According to ML-r2SCAN+rVV10 with HSE06 band edges, the HfSe2(0001) (P-3m1)/Cu3NbS4(100) (P-43m) interface has a valence offset (film less substrate) of -0.10 eV.

At the ML-r2SCAN+rVV10 with HSE06 band edges level, the AlAs(110) (F-43m)/RbErS2(0001) (R-3m) interface (remark: 4f levels left out) shows a valence offset (film less substrate) of -1.29 eV.